Machine-learning estimates, not calculations

With ML-r²SCAN+rVV10, we obtain for P6_3/mmc V2AlC(0001)/Cmc2_1 Si2N2O(100) (remark: this method failed a lab check: work of separation) an ideal work of separation of 3.91 J/m².